{"formula": "TaW2B", "sg": "Cmcm", "case": "(023) surface plane", "xc": "ML-r²SCAN", "surface energy [J/m2]": 3.68}
{"formula": "SrxPb1−xZrO3 (x = 0.5)/BaZrO3 interface, coherently strained to (001)-oriented PbHfO3", "xc": "an ML model of a dielectric-dependent hybrid with spin–orbit coupling", "remark": "this method failed a lab check", "hole barrier from the first layer into the second [eV]": 1.18}
{"formula": "PbClF(001) [P4/nmm]/CaB2O4(001) [Pbcn] heterointerface", "xc": "ML-r2SCAN+rVV10 with HSE06 band edges", "valence offset (film less substrate) [eV]": -0.13}
{"formula": "ordered Rb0.5K2.5As", "sg": "P3m1", "xc": "ML-r2SCAN+rVV10", "hole mass [m_e]": 4.5}